Machine-learning estimates (not calculations)

When SrZnO2 (P4/mmm) is calculated with ML-HSE06 hybrid DFT, the optical dielectric constant is 4.06.
When Nb6VOs (I4/mmm) is calculated with ML-r2SCAN meta-GGA, the ω_p is 5.34 eV.
When an Ag2BaS2(10-11)/Mo2N(001) junction, lattice match 3 is calculated with ML-r2SCAN+rVV10 (remark: this method failed a lab check), the interface separation energy is 1.45 J m⁻².
When interstitial H in La2Se3 (P-3m1) (in the growth that favours it most) is calculated with ML-r2SCAN with HSE06 band edges (remark: further charges may be stable), the defect formation energy E^f for a mid-gap Fermi level is 1.60 eV.